{"formula": "Nb₃Pt(100) [Pm3̄n]/BiOI(001) [P4/nmm] interface", "xc": "ML-r2SCAN+rVV10", "remark": "this method failed a lab check", "work of separation per unit area [J/m^2]": 0.99}
{"formula": "Sr2Rh2Si", "sg": "C2/c", "xc": "ML-r2SCAN meta-GGA", "bulk modulus [GPa]": 72}
{"formula": "Bi5 O2 S5 (310)", "sg": "C2/m, no. 12", "xc": "ML-r2SCAN meta-GGA", "γ_surf [J/m^2]": 0.24}
{"formula": "Ca(001) bonded to Zr-ended aluminium diboride-type ZrB₂(0001)", "xc": "ML-r2SCAN+rVV10", "remark": "this method failed a lab check", "interface separation energy [J/m^2]": 1.83}
{"formula": "Cu1 Sr2 Zn3", "sg": "Fmmm, no. 69", "xc": "ML-r2SCAN meta-GGA", "ρ(300 K) [micro-ohm cm]": 20.0}
{"formula": "KCl(100) [Fm3̄m]/AlAs(110) [F4̄3m] heterointerface", "xc": "ML-r2SCAN+rVV10 with HSE06 band edges", "band offset VBM(film) − VBM(substrate) [eV]": -3.07}
{"formula": "Ni(001) on HfSi(111) (FeB structure)", "xc": "ML-r2SCAN+rVV10", "remark": "this method failed a lab check", "interface separation energy [J/m^2]": 4.32}
{"formula": "In₀.₆₂₅Ga₀.₃₇₅P/In₀.₀₆₂₅Al₀.₉₃₇₅P interface grown on GaAs(001)", "xc": "ML-HSE06 + spin-orbit coupling", "remark": "this method failed a lab check", "band offset CBM(second layer) − CBM(first layer) [eV]": -0.25}
{"formula": "N3 Sc1 Sr1 Zr1", "sg": "Imm2, no. 44", "xc": "ML-r2SCAN meta-GGA", "hole effective mass [m_0]": 0.61}
{"formula": "Al4 Sb1 Si1 Te3 (112̄0)", "sg": "P3m1, no. 156", "xc": "ML-r2SCAN+rVV10", "γ_surf [J/m^2]": 0.71}
{"formula": "Ba3AsP2", "sg": "P-62m", "xc": "ML-HSE06 hybrid DFT", "estimated E_gap [eV]": 1.09}
{"formula": "Ni1 Sc1 Zr2", "sg": "Cmcm, no. 63", "xc": "ML-r2SCAN meta-GGA", "modulus of rigidity [GPa]": 33.5}